| formula | symmetry | case | method | formation energy E_f [eV] |
|---|---|---|---|---|
| Sr₃Sc₂Al₃P₃Au₁₂ | Pnnm | neutral P-site vacancy (V_P), at the P-rich extreme | ML-DFT-r2SCAN | 1.76 |
| Pm2Ni3OsGe4 | P-4m2 | neutral Pm vacancy, Pm-rich | ML-DFT-r2SCAN | 4.49 |
| ordered Hg₀.₇₅Cd₀.₂₅Te | P4̄3m | neutral Hg-site vacancy (V_Hg), at the Hg-rich extreme | ML-r2SCAN+rVV10 | 1.29 |
| Mg5SO4 | I-4m2 | neutral O vacancy, O-rich | ML-r2SCAN+rVV10 | 6.75 |
| Cs2HgSnSe4 | P-1 | neutral Se vacancy, Se-rich | ML-r2SCAN+rVV10 | 1.27 |
| Ba7In3O2 | I4/mmm | neutral O vacancy, O-rich | ML-DFT-r2SCAN | 6.24 |
| BaCa₇In₃₅Ga₅Ir₈ | Amm2 | neutral Ir-site vacancy (V_Ir), at the Ir-rich extreme | ML-DFT-r2SCAN | 0.88 |
| SrGaAlTe₄ | P4/nbm | neutral Al-site vacancy (V_Al), at the Al-rich extreme | ML-r2SCAN+rVV10 | 3.66 |